Surrogate-model predictions

monoclinic zirconium dioxide in P2_1/c, F_O–Sn_Zr complex by surrogate HSE → Eb (Fermi level at the host's own trapped hole's level, positive = bound) -0.07 eV
cubic CdTe (cadmium telluride) in F-43m, diffusion of the Ta_Cd-V_Cd complex, zinc-blende, +1 charge state by surrogate r²SCAN → migration barrier 1.59 eV
cubic diamond (carbon), Ni_i–Ni_i complex by ML-estimated HSE (remark: shallow levels aren't counted) → (+2/+1) level relative to the valence band maximum 0.82 eV
sapphire (aluminum oxide), F_O–P_Al complex by ML-predicted HSE (remark: shallow levels aren't counted) → (-3/-5) level relative to the valence band maximum 7.52 eV